Estimates, from a fitted model

For each compound: ML-estimated elastic constant C12 [GPa]; ML-estimated mean atomic volume [Å³]; ML-estimated highest phonon frequency [THz]; ML-estimated θ_D [K]; ML-estimated formation enthalpy [eV/atom]
LiClO3 (P213) 16 12.7 30 360 -0.77
Os0.4Ru0.6 (P63/mmc) 210 13.7 7.4 514 -0.03
SiMo2C3 170 10.7 24 677 -0.10
Fe0.91Mn0.09 110 12.0 9.4 441 0.00
Ga0.92In0.08P 61 21 11 425 -0.50
F5Gd3O3Tl2 61 16.2 15 253 -3.40
Sr(HO)2 29 12.0 120 337 -2.01
Cd3Ga2Si3Te12 18 31 11 182 -0.38
YMg4 25 25 8.5 326 -0.08
Re0.91Fe0.09 250 14.4 5.8 393 -0.04
LaCu 39 24 3.8 170 -0.15
Zn2Si2C 69 14.1 21 508 0.00
Si0.7Pb0.3 38 25 14 270 0.18
Al0.91Pt3.09 200 14.5 7.5 283 -0.71
DyTa12 (Fm-3m) 130 18.9 5.8 249 -0.01
Tb2Zr2Si2O11 100 12.4 30 519 -3.65